Estimated by a model fitted to DFT

Q: What does ML-predicted r2SCAN+rVV10 give for a film of ZnSe (110) on Nb2O5 (100)?
A: The W_sep is 0.4 J/m².

Q: What does ML-predicted r2SCAN+rVV10 give for Im-3m W(110) on P-43m Cu3TaS4(110) (remark: this method failed a lab check: work of separation)?
A: The W_sep is 1.9 J/m².